Estimates, from a fitted model

# ML-estimated band gap energy [electronvolts]; ML-estimated ion-clamped dielectric constant; ML-estimated bulk modulus B [GPa]; ML-estimated static dielectric constant ε_s; ML-estimated elastic modulus [GPa]
GdAl₃Ga₄O₁₂ = 5.9 3.49 200 13.4 246
BaCdGeS4 = 3.3 4.91 35.1 9.9 45.2
Tb(AlS₂)₃ = 2.9 5.8 60 13.9 78
Li₂Ce(AsO₄)₂ = 2.9 3.01 62 8.8 86
Lu₂CoFeO₆ = 1.5 5.3 186 20.0 219
EuScCoAsF₄ = 1.7 4.82 70 13.3 87
Bi₁.₂Ga₀.₈SiPbSe₆ = 1.3 10.0 35.1 34.3 40.2
Cs₂Cu₀.₉Mn₀.₁I₃ = 3.5 3.36 13.0 6.2 16.0